Cmc21 HfGeTe4(010) on Fm-3m Rb2Se(110) / ML-r2SCAN+rVV10 with HSE06 band edges / valence band step from the substrate to the film 0.70 eV
monoclinic SrNb2O6(011)/trigonal HfSe2(0001) junction / ML-r2SCAN+rVV10 with HSE06 band edges / valence band step from the substrate to the film -0.90 eV
Pm-3m Ca3SnO(110) on P63mc BeO(11-20) / ML-r2SCAN+rVV10 with HSE06 band edges / valence band step from the substrate to the film 6.82 eV
cubic PbS(100)/monoclinic La2SiO5(10-1) junction / ML-r2SCAN+rVV10 with HSE06 band edges / valence band step from the substrate to the film 2.77 eV